Formula	Symmetry	Case	Theory	Remark	Result
monoclinic NbZn2B18N18	C2	interstitial N	ML-r2SCAN with HSE06 band edges	further charges may be stable	transition level above valence band (+1/0) 0.3 eV
hexagonal Mg5Co6As4O24	P6_3mc	-	ML-r2SCAN+U	-	formation energy -1.8 eV per atom
monoclinic Sr6CaTiAs2P4	P2_1/c	-	ML-r2SCAN+rVV10	-	hole mass 1.8 m_e
Pd(TeO3)2	P21/c	(011) surface, from the bulk band edges	ML-r²SCAN	-	ionization potential 7.1 eV
tetragonal MnTeO3	P4_1	-	ML-r²SCAN	-	static dielectric constant 15
CsCrS3	P-1	-	ML-r2SCAN and r2SCAN+rVV10	-	static dielectric constant 9
a-SiO2/(Sm,Ga)Ox/a-HfO2 (Sm:Ga = 50:50 in the interlayer)	-	-	ML-r²SCAN	a learned potential made the glass; this method failed a lab check; the HfO2 is largely crystalline	threshold shift -0.25 V
MgBe6N4	P-3m1	(01-12) surface	ML-r²SCAN	-	surface energy 1.1 J/m²
In4Bi3Se	I-42m	neutral In vacancy, In-rich	ML-r2SCAN+rVV10	-	formation energy -0.1 eV
orthorhombic CeNi2Al5	Immm	-	ML-r²SCAN	-	shear modulus 71 GPa
triclinic Cu2V2O7	P-1	-	ML-HSE06	-	predicted band gap 3.4 eV
a-Ta19.2Hf6.6Ba3.8Ti1.9O68.6	-	-	ML-r2SCAN+rVV10	a learned potential made the glass	density 7.5 g/cm³
Lu3ZrN4	C2/m	(310) surface	ML-RPBE	-	adsorption energy of H by RPBE 0.0 eV
orthorhombic LiAg2C12N9	Ima2	-	ML-r2SCAN+rVV10	-	hole mass 5 m_e
monoclinic Ca4BiSbI2	P2/m	-	ML-r2SCAN+rVV10	-	shear modulus 19 GPa
orthorhombic AgInS2	-	(110)-oriented surface, from the bulk band edges	ML-r²SCAN	-	ionization potential 6.1 eV
monoclinic Sb2Te4MoO12	P2_1	-	ML-r²SCAN	-	mean lattice thermal conductivity with one isotope of each element at 300 K by the Boltzmann equation in r2SCAN 1.0 W/(m K)
junction between In0.5Al0.5As and In0.75Ga0.25As on a (001) In0.9375Ga0.0625P substrate	-	-	ML-HSE06 with spin–orbit coupling	this method failed a lab check	electron barrier from the first layer into the second -0.6 eV
Cs3AuGe4	Pmmn	-	ML-r²SCAN	-	static dielectric constant 12
a-GeAsSe (atomic ratio Ge:As:Se = 59:17:24)	-	-	ML-r2SCAN+rVV10	a learned potential made the glass	Young's modulus 48 GPa
tetragonal BaCu2O2	I4_1/amd	Ni-for-Cu substitution	ML-r2SCAN with HSE06 band edges	further charges may be stable	transition level above valence band (+1/0) 0.9 eV
P63/mmc WS2(0001) on R-3m Sr3V2O8(0001)	-	-	ML-r2SCAN+rVV10 with HSE06 band edges	-	valence offset (film less substrate) 0.4 eV
Cd2SeTe(001)–ZrPd3 interface	-	-	ML-r2SCAN with HSE06 band edges	this method failed a lab check	electron barrier 0.1 eV
amorphous Hf43Sr35Mo22 oxynitride with 41% N	-	-	ML-r2SCAN with HSE06's shift	a learned potential made the glass; this method failed a lab check	predicted Tauc gap 3.3 eV
Cs4CdSbAs	R3m	Al on Cd's site	ML-r2SCAN with HSE06 band edges	further charges may be stable	transition level above valence band (+1/0) 0.8 eV
Ga(010) contact to ML arsenene	-	-	ML-r2SCAN+rVV10 with HSE06 band edges	this method failed a lab check	electron barrier 0.7 eV
BP(110)–Zr3Au interface	-	-	ML-r2SCAN with HSE06 band edges	this method failed a lab check	electron barrier 1.2 eV
orthorhombic Y3Ag2Te3S5	Ama2	-	ML-r²SCAN	-	formation energy -1.3 eV per atom
cubic Ti4Ru7As6	Im-3m	-	ML-r²SCAN	-	formation energy -0.6 eV per atom
Zr3VPd12	P4/mmm	-	ML-r²SCAN	-	plasma frequency 2.5 eV
SrCo2SnHgAsO9	R-3	-	ML-r2SCAN+rVV10	-	predicted band gap 0.7 eV
trigonal Cs4CaPdSe18	P321	at 300 K	ML-r2SCAN+rVV10	-	isotopically pure lattice thermal conductivity 0.4 W/(m K)